Surrogate-model predictions

compound, symmetry, system, functional, result
monoclinic HfO2, P21/c, defect pair of a tungsten-on-hafnium substitution and a carbon-on-oxygen substitution, surrogate HSE, binding energy for (C(O)–W(Hf))′′′ from C(O)′′ + W(Hf)′ (energy released on pairing) -0.04 eV
wurtzite GaN, P63mc, Ge on Ga's site next to interstitial Be, ML-HSE, binding energy for (Ge(Ga)–Be(i))• from Ge(Ga)• + Be(i)•• + 2 e⁻ (energy released on pairing) 0 eV